Surrogate-model predictions

With surrogate HSE06, we obtain for a complex of a Ga atom occupying a N site and a Sn_Al substitution in wurtzite AlN a pair binding energy at total charge +4 of -0.88 eV. With surrogate HSE06, we obtain for the Bi_Ge-V_Ge complex in germanium a binding energy (positive if they attract) (Bi_Ge(+1) + v_Ge(-1) → Bi_Ge–v_Ge(0)) of 1.33 eV. With surrogate HSE06, we obtain for a single P atom replacing C and a vacancy left by a missing Si atom side by side in 4H-SiC a binding energy for all-neutral constituents of 4.29 eV. With ML-HSE06, we obtain for diffusing Zr interstitials with charge +4 in ZnSe (zinc-blende) a kinetic barrier to long-range diffusion of 1.72 eV. Calculations on a Lu_Sn substitution next to a W_Sn substitution in rutile SnO2 with ML-estimated HSE06 (remark: shallow levels aren't counted) yield a +1/0 level relative to the VBM of 2.73 eV. With ML-predicted HSE06, we obtain for Mn at an interstitial site directly beside Zn substituting for Zr in HfZrO4 (space group Pc) (an ordered alloy) (remark: shallow levels aren't counted) a charge transition level (-1/-2) below the conduction band minimum of 1.45 eV. With estimated HSE06, we obtain for substitutional N on the O site with the Mg_In substitutional defect as its nearest neighbour in InGaZnO4 (space group P2/m) (an ordered alloy) a binding energy (positive if they attract) (Mg_In(-1) + N_O(0) → Mg_In–N_O(-1)) of -0.14 eV. Calculations on a complex of Ca substituting for Cd and Ti at a Cd site in zinc-blende CdTe with ML-HSE06 yield a binding energy (positive if they attract) (between neutral defects) of 0.08 eV.